Estimated by a model fitted to DFT

ML-estimated HSE predicts that silver on the gallium site neighboring an interstitial oxygen atom (Ag_Ga–O_i) in cubic gallium arsenide (remark: shallow levels aren't counted) has an acceptor level (0/-) above Ev of 0.31 eV.
ML-estimated HSE gives C on La's site next to Sn on La's site in hexagonal La2O3 [P-3m1] (remark: shallow levels aren't counted) a transition level (5+/4+) above Ev of 0.19 eV.
ML-HSE gives fluorine on the nitrogen site neighboring interstitial gallium (F_N–Ga_i) in wurtzite gallium nitride [P63mc] (remark: shallow levels aren't counted) an acceptor level (0/-) above Ev of 3.1 eV.
estimated HSE gives scandium on the zirconium site neighboring an interstitial iron atom (Sc_Zr–Fe_i) in monoclinic zirconia (remark: shallow levels aren't counted) a donor level (+/0) above Ev of 2.55 eV.
ML-estimated HSE gives Ge on Ga's site next to Sr on In's site in InGaZnO4 [P2/m] (an ordered alloy) (remark: shallow levels aren't counted) a donor level (+/0) above Ev of 0.19 eV.
estimated HSE gives an oxygen antisite on the hafnium site neighboring silicon on the hafnium site (O_Hf–Si_Hf) in orthorhombic hafnium oxide (HfO2) [Pca21] (remark: shallow levels aren't counted) a double acceptor level (-/2-) above Ev of 3.31 eV.
ML-predicted HSE predicts that carbon on the gallium site neighboring silicon on the gallium site (C_Ga–Si_Ga) in cubic gallium phosphide (remark: shallow levels aren't counted) has a transition level (2+/0) above Ev of 1.21 eV.
ML-predicted HSE predicts that Ga on La's site next to Ti on La's site in rhombohedral LaAlO3 [R-3c] (remark: shallow levels aren't counted) has a triple donor level (3+/2+) above Ev of 0.04 eV.
estimated HSE gives an interstitial carbon atom neighboring an interstitial copper atom (C_i–Cu_i) in α-alumina [R-3c] (remark: shallow levels aren't counted) a transition level (-/3-) above Ev of 7.83 eV.
ML-predicted HSE predicts that iodine on the nitrogen site neighboring niobium on the aluminum site (I_N–Nb_Al) in 2H-aluminum nitride (remark: shallow levels aren't counted) has an acceptor level (0/-) above Ev of 5.16 eV.
surrogate HSE predicts that Si on In's site next to interstitial Mn in bixbyite In2O3 [Ia-3] (remark: shallow levels aren't counted) has a triple donor level (3+/2+) above Ev of 1.6 eV.
ML-estimated HSE predicts that substitutional silver neighboring an interstitial iron atom (Ag_Ge–Fe_i) in diamond-cubic germanium (remark: shallow levels aren't counted) has a donor level (+/0) above Ev of 0.03 eV.